Q: What does ML-r²SCAN give for double perovskite Ba2DySbO6?
A: The electronic part of the relative permittivity (εel) is 3.97.

Task: estimate the ML-r²SCAN result for YAu2Mg2 (I4/mmm).
Answer: bulk modulus B 79 GPa